ML estimates for possibly hypothetical materials (not first-principles results).

With ML-r2SCAN meta-GGA, we obtain for SrMg2S3 [P-31m] (remark: without LO-TO splitting) a highest-frequency Γ mode without LO–TO splitting of 342 1/cm. Calculations on MgZnZrO4 [R3] with ML-r2SCAN meta-GGA yield a static dielectric constant of 13. With ML-HSE06 hybrid DFT, we obtain for amorphous Ga8As12Se66S14 (remark: a learned potential made the glass) an estimated electronic band gap ignoring tail states of 2.0 eV. Calculations on In on Ge's site in BaAg2GeSe4 [I222] with ML-HSE06 hybrid DFT (remark: further charges may be stable) yield a (0/-1) level relative to the valence band maximum of 0.0 eV. With ML-r2SCAN meta-GGA, we obtain for Ir2HfRu3(001) surface [Pmma] a surface energy σ of 2.5 J m-2. Calculations on Mg3ScRhO6 [R-3c] with ML-r2SCAN meta-GGA (remark: without LO-TO splitting) yield a highest-frequency Γ mode without LO–TO splitting of 675 1/cm. With ML-r2SCAN meta-GGA, we obtain for Ti2Ga3 deposited on GaSb(110) an interfacial energy of 1.0 J m-2. Calculations on CaCuSn3(111) surface [Cmmm] with ML-RPBE yield an E_ads of CO (RPBE) of -0.5 eV. With ML-r2SCAN with HSE06's shift, we obtain for Al0.81Bi0.19O1.5 glass (remark: a learned potential made the glass; this method failed a lab check) an estimated band gap energy by the Tauc method of 4.3 eV. Calculations on a neutral vacant Ca site (Va_Ca) in olivine-type CaCoGeO4 (at the Ca-rich extreme) with ML-r2SCAN meta-GGA yield a formation energy E_f of 8.3 eV. With ML-r2SCAN meta-GGA, we obtain for a dilute Fe impurity in face-centered cubic gold a solution energy relative to the elemental solute of 0.5 eV. With ML-r2SCAN+rVV10 with HSE06 band edges, we obtain for a Pm substitutional on K (Pm_K) in K2PdAs2Se6 [P-3] (in the growth regime where the defect forms most readily) (remark: further charges may be stable) a midgap formation energy of 1.4 eV. With an ML model of the study of a defect (r2SCAN, against HSE06's band edges), we obtain for the Mg self-interstitial (Mg_i) in magnesium cyanamide (MgCN2) [I-4m2] (remark: further charges may be stable) a defect formation energy E_f (EF at midgap, most favorable chemical potentials) of 3.1 eV. Calculations on amorphous Al73Hf22Sr5 oxynitride with 28% N with ML-r2SCAN+rVV10 (remark: a learned potential made the glass) yield a mass density of 5.0 g/cm3. With an ML model of a dielectric-dependent hybrid + SOC, we obtain for β-AlGaO3/β-(In0.125Ga0.875)2O3 grown on β-Al1.25In0.5Ga0.25O3(001) (remark: this method failed a lab check) a conduction band discontinuity ΔEc (positive if higher in the second layer) of -1.0 eV. Calculations on the (100) surface of MoO3 [Pcca] (from the bulk band edges) with ML-r2SCAN meta-GGA yield an ionization potential (IP) of 8.7 eV.